Estimates, from a fitted model

Table. ML-estimated Debye temperature θ_D [K].
BaOs4P12 480
SnRhCl 300
BaRu1.8Pt0.2As2 270
AsNi3Pb2 220
YbTlNi0.08Pd3.92 210
LaGeHgN 210
AlVSiRu 480
Li4PbSe4 210
Cr1.1858V0.0242Te2 200
LaSi2Ge4Ir 310
Ti5TlGe2 360
LaOs4Zr12 250
LaAs2Ir2 260
Sr2Mn2NiP2O2 320
TaSiS2 330
ZnCuP 330
CoGe3 390
YbPr2Zn4 210
hexagonal Nd0.75Pr0.25 (P6_3/mmc) 150
BPdPb 220
Al3Mo0.9Pd0.1 510
cubic NdPd2Pb (Fm-3m) 170
CeSn2As2 230
RbCe3Zr3F22 280